A fitted model's guesses (not simulated directly)

[ML-r2SCAN+U] tetragonal GdTi7Se14O2 (space group P42/mnm): energetic preference for ferromagnetism over the lowest-lying alternative ordering = -1 meV per magnetic atom